| Crystal | Space group | Functional | Shear modulus [GPa] |
|---|---|---|---|
| Sr5ScCu3Ru4O17 | I-4m2 | ML-DFT (r2SCAN) | 73 |
| LaNbSi3 | P63/mmc, No. 194 | ML-DFT (r2SCAN) | 81 |
| La4Zr3TiCo4 | R3m | ML-DFT (r2SCAN) | 17.9 |
| CaMg6Al3Si3Rh4 | I4mm, No. 107 | ML-DFT (r2SCAN) | 52 |
| Ca3NiAl3Si2 | P-62m | ML-DFT (r2SCAN) | 55 |
| TlCuCl2F | I4/mcm, No. 140 | ML-DFT (r2SCAN) | 14.4 |
| Ti5RhGa6 | Immm, No. 71 | ML-DFT (r2SCAN) | 75 |
| Ti2GeSi3 | C2, No. 5 | ML-DFT (r2SCAN) | 114 |
| NaScMgMoO6 | Fm-3m, No. 225 | ML-DFT (r2SCAN) | 87 |
| SmY2TcNiN4 | P-6m2 | ML-DFT (r2SCAN) | 91 |
| La2MgAu3Ge4 | P-4m2 | ML-DFT (r2SCAN) | 35.4 |
| Bi3InSi6O18 | P3, No. 143 | ML-DFT (r2SCAN) | 42.3 |